Learned estimates of DFT results (not simulated directly).

Formula	Space group	Method	Modulus of rigidity [GPa]
Y3Sc2Al3O12	Ia-3d	ML-r2SCAN	92